Calculated results with some random noise added

{"formula": "alpha-Al2O3", "sg": "R-3c", "case": "Ca-Hf pair (Ca_Al–Hf_Al)", "xc": "approximate DFT-HSE06", "pairing energy (energy cost of separating the pair) for Ca_Al^{+} + Hf_Al^{+} -> (Ca_Al–Hf_Al)^{2+} [eV]": 0.05}
{"formula": "monoclinic HfO2", "sg": "P21/c", "case": "Ca on Hf's site next to La on Hf's site", "xc": "approximate DFT-HSE06", "remark": "the host may rearrange around Ca_Hf–La_Hf(0); the host may rearrange around Ca_Hf(0)", "pairing energy (energy cost of separating the pair) for neutral defects [eV]": 0.86}
{"formula": "β-Ga2O3", "sg": "C2/m", "case": "Fe-Zr pair (Fe_Ga–Zr_Ga)", "xc": "approximate DFT-HSE06", "pairing energy (energy cost of separating the pair) for Fe_Ga^{0} + Zr_Ga^{+} -> (Fe_Ga–Zr_Ga)^{+} [eV]": 0.08}
{"formula": "β-Si3N4", "case": "Al-O pair (Al_Si–O_N)", "xc": "approximate DFT-HSE06", "remark": "the host may rearrange around Al_Si–O_N(-2); the host may rearrange around O_N(-1)", "pairing energy (energy cost of separating the pair) for Al_Si^{-} + O_N^{-} -> (Al_Si–O_N)^{2-} [eV]": -0.13}
{"formula": "BN", "sg": "F-43m", "case": "S-Si pair (S_N–Si_B)", "xc": "approximate DFT-HSE06", "pairing energy (energy cost of separating the pair) for S_N^{+} + Si_B^{0} -> (S_N–Si_B)^{+} [eV]": -0.4}
{"formula": "alpha-quartz SiO2", "case": "C-Hf pair (C_Si–Hf_Si)", "xc": "approximate DFT-HSE06", "remark": "C_Si–Hf_Si can rearrange into a lower defect", "pairing energy (energy cost of separating the pair) for C_Si^{0} + Hf_Si^{0} -> (C_Si–Hf_Si)^{0} [eV]": 1.04}
{"formula": "GaAs", "case": "S-Se pair (S_As–Se_As)", "xc": "approximate DFT-HSE06", "remark": "the host may rearrange around S_As–Se_As(0)", "pairing energy (energy cost of separating the pair) for n-type limit, EF = Ec [eV]": 0.12}
{"formula": "monoclinic ZrO2", "sg": "P21/c", "case": "Hf on Zr's site next to a vacancy of Zr", "xc": "approximate DFT-HSE06", "remark": "Hf_Zr–v_Zr can rearrange into a lower defect; v_Zr can rearrange into a lower defect", "pairing energy (energy cost of separating the pair) for Hf_Zr^{0} + V_Zr^{4-} -> (Hf_Zr–V_Zr)^{4-} [eV]": 0.05}
{"formula": "ordered Hf0.5Zr0.5O2", "sg": "Pc", "case": "Y-Y pair (Y_Hf–Y_Zr), an ordered alloy", "xc": "approximate DFT-HSE06", "pairing energy (energy cost of separating the pair) for neutral defects [eV]": 0.21}
{"formula": "wurtzite GaN", "sg": "P63mc", "case": "C on N's site next to Li on Ga's site", "xc": "approximate DFT-HSE06", "remark": "C_N–Li_Ga(+3) can rearrange into a lower defect; C_N–Li_Ga can rearrange into a lower defect; the host may rearrange around C_N(+3)", "pairing energy (energy cost of separating the pair) for C_N^{3+} + Li_Ga^{0} -> (C_N–Li_Ga)^{3+} [eV]": 6.13}
{"formula": "zinc-blende GaP", "sg": "F-43m", "case": "Si on Ga's site next to interstitial H", "xc": "approximate DFT-HSE06", "pairing energy (energy cost of separating the pair) for n-type limit, EF = Ec [eV]": 1.48}
{"formula": "cubic Y2O3", "sg": "Ia-3", "case": "Si-vacancy pair (Si_Y–V_O)", "xc": "approximate DFT-HSE06", "pairing energy (energy cost of separating the pair) for Si_Y^{+} + V_O^{2+} -> (Si_Y–V_O)^{3+} [eV]": 1.22}